Estimates for ideal, clean interfaces

Task: estimate the ML-estimated r2SCAN+rVV10 result for P63/mmc Mg(0001) on C2/m MgV2O6(10-1) (remark: this method failed a lab check: work of separation).
Answer: work of separation 1.94 J/m²

Task: estimate the ML-estimated r2SCAN+rVV10 result for Ta₆S(001) on top of GaGeTe(0001) (remark: this method failed a lab check: work of separation).
Answer: work of separation 1.95 J/m²

Q: What does ML-estimated r2SCAN+rVV10 give for P-4m2 Ga2AsP(100) [zincblende (110)] on F-43m YNiSb(110)?
A: The work of separation is 1.49 J/m².

Task: estimate the ML-estimated r2SCAN+rVV10 result for Pm-3m YZn(110) on Cmcm Pd3Te2(010).
Answer: work of separation 2.77 J/m²

Task: estimate the ML-estimated r2SCAN+rVV10 result for P63/mmc Na3As(0001) on Cmcm Ca3VN3(010).
Answer: work of separation 0.85 J/m²

Q: What does ML-estimated r2SCAN+rVV10 give for P4/mmm TiAlN2(110) [rock salt (100)] on Pmmm KAuO2(010) (remark: this method failed a lab check: work of separation)?
A: The work of separation is 0.24 J/m².

Q: What does ML-estimated r2SCAN+rVV10 give for Ta₄AlC₃(0001) on top of PdTe(101̄0)?
A: The work of separation is 3.08 J/m².

Task: estimate the ML-estimated r2SCAN+rVV10 result for Li(110) on molybdenum disilicide-structured MoSi₂(110) (remark: this method has passed no lab check, and failed one on pairs that react).
Answer: work of separation 1.85 J/m²

Q: What does ML-estimated r2SCAN+rVV10 give for Ta₂C(0001) on top of Ag₂ZnSiS₄(010) (remark: this method failed a lab check: work of separation)?
A: The work of separation is 2.27 J/m².

Task: estimate the ML-estimated r2SCAN+rVV10 result for LaPt₂(111) on top of tetragonal YSi₂(001).
Answer: work of separation 2.93 J/m²

Task: estimate the ML-estimated r2SCAN+rVV10 result for Li(100) on top of K₂HgO₂(001) (remark: this method failed a lab check: work of separation).
Answer: work of separation 0.57 J/m²

Q: What does ML-estimated r2SCAN+rVV10 give for HfSi(001) on top of HfIr₃(100)?
A: The work of separation is 5.55 J/m².

Task: estimate the ML-estimated r2SCAN+rVV10 result for P63/mmc Be(10-10) on I4/mmm Ba2ZrS4(101) (remark: this method failed a lab check: work of separation).
Answer: work of separation 0.91 J/m²

Task: estimate the ML-estimated r2SCAN+rVV10 result for CuAu(110) on top of Nb(110).
Answer: work of separation 4.01 J/m²

Q: What does ML-estimated r2SCAN+rVV10 give for Hf₂Te(001) on top of TiO₂(100) (P4₂/mnm) (remark: this method failed a lab check: work of separation)?
A: The work of separation is 1.2 J/m².

Task: estimate the ML-estimated r2SCAN+rVV10 result for Im-3m Fe(110) on P63/m Nb3S4(10-10).
Answer: work of separation 2.16 J/m²

Q: What does ML-estimated r2SCAN+rVV10 give for TaSi₂(101̄0) on top of HfSiS(001)?
A: The work of separation is 1.47 J/m².

Q: What does ML-estimated r2SCAN+rVV10 give for TaSb₂(001) on top of TiTc(110)?
A: The work of separation is 4.13 J/m².

Task: estimate the ML-estimated r2SCAN+rVV10 result for LuVO₄(100) on top of K₂PtCl₆(111).
Answer: work of separation 0.51 J/m²

Q: What does ML-estimated r2SCAN+rVV10 give for PrMg(100) on top of LiH(100) (remark: this method failed a lab check: work of separation)?
A: The work of separation is 0.67 J/m².

Q: What does ML-estimated r2SCAN+rVV10 give for Fm-3m ErSb(100) on P4/mmm FePt(001)?
A: The work of separation is 2.67 J/m².

Q: What does ML-estimated r2SCAN+rVV10 give for Ti₃InN(100) on top of PbCl₂(100) (remark: this method failed a lab check: work of separation)?
A: The work of separation is 1.46 J/m².

Task: estimate the ML-estimated r2SCAN+rVV10 result for Y(0001) on Ta-ended Ta2N(0001) (ε-Fe2N structure) (remark: this method has passed no lab check, and failed one on pairs that react).
Answer: work of separation 3.6 J/m²

Q: What does ML-estimated r2SCAN+rVV10 give for MoC(101̄0) on top of PrSF(001) (remark: this method failed a lab check: work of separation)?
A: The work of separation is 1.53 J/m².